orthorhombic ZrHfAs (Pnma), neutral vacancy on the arsenic sublattice, μ_As at the As-rich limit / ML-r²SCAN / ΔE_f 4.51 eV
rhombohedral AlBiO3 (R3c), neutral vacancy on the aluminum sublattice, μ_Al at the Al-rich limit / ML-r2SCAN+U / ΔE_f 11.35 eV
cubic Ba3MgSe4 (P-43m), neutral vacancy on the magnesium sublattice, μ_Mg at the Mg-rich limit / ML-r2SCAN+rVV10 / ΔE_f 4.96 eV
Ca3Fe2Re2O12 (P1), neutral O vacancy, O-rich / ML-r²SCAN / ΔE_f 3.80 eV
cubic In3Zr3N (Fd-3m), neutral vacancy on the nitrogen sublattice, μ_N at the N-rich limit / ML-r²SCAN / ΔE_f 3.55 eV
orthorhombic GaCa2SbS5 (Pnma), neutral vacancy on the sulfur sublattice, μ_S at the S-rich limit / ML-r2SCAN+rVV10 / ΔE_f 2.18 eV
tetragonal GeTiO4 (I41/a), neutral vacancy on the germanium sublattice, μ_Ge at the Ge-rich limit / ML-r²SCAN / ΔE_f 9.70 eV
rhombohedral InScTe3 (R3m), neutral vacancy on the tellurium sublattice, μ_Te at the Te-rich limit / ML-r2SCAN+rVV10 / ΔE_f 1.69 eV
Mo2Zn2Ni (P63/mmc), neutral Ni vacancy, Ni-rich / ML-r²SCAN / ΔE_f 1.77 eV
tetragonal AuMg2Ho (I4mm), neutral vacancy on the gold sublattice, μ_Au at the Au-rich limit / ML-r²SCAN / ΔE_f 2.48 eV
cubic In2Zn3Ge3O12 (Ia-3d), neutral vacancy on the zinc sublattice, μ_Zn at the Zn-rich limit / ML-r²SCAN / ΔE_f 6.75 eV
monoclinic Co2Fe2SbAs3 (Pc), neutral vacancy on the iron sublattice, μ_Fe at the Fe-rich limit / ML-r²SCAN / ΔE_f 0.42 eV